strontium tin oxide SrSnO3 (space group I4/mcm), point defect Li_Sr by ML-HSE06 (remark: further charges may be stable) => transition level above valence band (+1/0) 0.44 eV
In0.125Ga0.875As/CdS0.9375Te0.0625 interface, coherently strained to (001)-oriented In0.875Al0.125P by ML-HSE06 + spin-orbit coupling (remark: this method failed a lab check) => electron barrier from the first layer into the second -0.13 eV
W-Pd-Pt compound WPd2Pt3 (space group P2/m), (001) surface by ML-RPBE => work function 4.99 eV
MoN on GaN(0001) by ML-r2SCAN with HSE06 band edges (remark: this method failed a lab check) => electron barrier 0.55 eV
crystalline PtW–ZrO2 interface, with 2 interfacial O atoms per nm² by ML-r2SCAN (remark: a learned potential made the glass; this method failed a lab check) => effective work function 4.49 eV
Zn2(PO4)F (space group C2/c), (10-1) surface by ML-r2SCAN+U => ionization potential 7.51 eV
lanthanum titanium oxide La2TiO5 (space group C2/m) by ML-HSE06 => predicted band gap 4.69 eV
Mo5O2Cl3 (space group C2/m), (301) surface by ML-r2SCAN => work function 4.70 eV